ML estimates for possibly hypothetical materials (not calculations)

According to ML-r2SCAN+rVV10, Lu2SiBr2 (No. 166) has an effective mass (holes) of 0.90 m_e.
According to ML-HSE06 with spin-orbit coupling where it matters, averaged at 300 K, over all directions, MgHfSe2 (No. 194) (carriers: holes) has a HSE06 mean hole effective mass m_h* of 0.34 m_e.